Estimated by a model fitted to DFT

cubic BaMoO3(100)/hexagonal Zr(0001) | ML-predicted r2SCAN+rVV10 | work per unit area to separate the interface into two free surfaces: 3.7 J m-2
orthorhombic Ir3Si4(100)/cubic CsCl(100) | ML-predicted r2SCAN+rVV10 (remark: this method failed a lab check: work of separation) | work per unit area to separate the interface into two free surfaces: 0.57 J m-2
cubic Ni3Si(110)/orthorhombic CsCuO(100) | ML-predicted r2SCAN+rVV10 (remark: this method failed a lab check: work of separation) | work per unit area to separate the interface into two free surfaces: 1.67 J m-2
rhombohedral RbErS2(0001)/rhombohedral RbTmO2(0001) | ML-predicted r2SCAN+rVV10 | work per unit area to separate the interface into two free surfaces: 0.53 J m-2
P4/mbm Mo3B2(110) on Fm-3m TiN(100) | ML-predicted r2SCAN+rVV10 | work per unit area to separate the interface into two free surfaces: 3.45 J m-2
R-3m MoB2(01-12) on Fm-3m Ir(111) | ML-predicted r2SCAN+rVV10 | work per unit area to separate the interface into two free surfaces: 4.11 J m-2
TaN(10-10) [P-6m2]/rhombohedral Zn2SiO4(21-31) | ML-predicted r2SCAN+rVV10 (remark: this method failed a lab check: work of separation) | work per unit area to separate the interface into two free surfaces: 1.03 J m-2
orthorhombic NbB(010)/orthorhombic PbCl2(100) | ML-predicted r2SCAN+rVV10 (remark: this method failed a lab check: work of separation) | work per unit area to separate the interface into two free surfaces: 1.53 J m-2
Pm-3m NbIr3(100) on P63/mmc PdTe(10-10) | ML-predicted r2SCAN+rVV10 | work per unit area to separate the interface into two free surfaces: 3.15 J m-2
hexagonal PtSb(10-11)/tetragonal WSi2(110) | ML-predicted r2SCAN+rVV10 | work per unit area to separate the interface into two free surfaces: 2.78 J m-2
cubic CoSi(100)/cubic FeRh(110) | ML-predicted r2SCAN+rVV10 | work per unit area to separate the interface into two free surfaces: 3.79 J m-2
cubic Na2S(111)/cubic CdO(100) | ML-predicted r2SCAN+rVV10 | work per unit area to separate the interface into two free surfaces: 0.48 J m-2
tetragonal Ba2CaWO6(112)/orthorhombic CrSBr(001) | ML-predicted r2SCAN+rVV10 | work per unit area to separate the interface into two free surfaces: 0.39 J m-2
orthorhombic Fe3C(010)/orthorhombic Nb3B4(001) | ML-predicted r2SCAN+rVV10 | work per unit area to separate the interface into two free surfaces: 4.33 J m-2
rhombohedral Sr2NBr(0001)/hexagonal ZnS(0001)B | ML-predicted r2SCAN+rVV10 | work per unit area to separate the interface into two free surfaces: 0.25 J m-2
cubic LaNi2(100)/cubic Cs2SnCl6(100) | ML-predicted r2SCAN+rVV10 (remark: this method failed a lab check: work of separation) | work per unit area to separate the interface into two free surfaces: 1.9 J m-2
cubic LaMg3(110)/cubic YIr2(110) | ML-predicted r2SCAN+rVV10 | work per unit area to separate the interface into two free surfaces: 3.41 J m-2
VN(110) (rock salt type) with a CoAl(110) overlayer | ML-predicted r2SCAN+rVV10 (remark: this method has passed no lab check, and failed one on pairs that react) | reversible work per unit area to separate the interface into two free surfaces: 3.58 J m-2
cubic LaTe(100)/cubic AlP(110) | ML-predicted r2SCAN+rVV10 (remark: this method failed a lab check: work of separation) | work per unit area to separate the interface into two free surfaces: 0.8 J m-2
Pnma MoGe2(001) on P42/mnm CoF2(100) | ML-predicted r2SCAN+rVV10 (remark: this method failed a lab check: work of separation) | work per unit area to separate the interface into two free surfaces: 0.99 J m-2
hexagonal Ti(10-11)/orthorhombic NaMgF3(001) | ML-predicted r2SCAN+rVV10 (remark: this method failed a lab check: work of separation) | work per unit area to separate the interface into two free surfaces: 1.14 J m-2
cubic Na(110)/orthorhombic YSi(010) | ML-predicted r2SCAN+rVV10 | work per unit area to separate the interface into two free surfaces: 0.7 J m-2
cubic Nb3Au(100)/orthorhombic ZrO2(100) | ML-predicted r2SCAN+rVV10 (remark: this method failed a lab check: work of separation) | work per unit area to separate the interface into two free surfaces: 2.71 J m-2
Pm-3m ZrRu(111) on I-42m Cu2ZnGeSe4(001) | ML-predicted r2SCAN+rVV10 (remark: this method failed a lab check: work of separation) | work per unit area to separate the interface into two free surfaces: 2.61 J m-2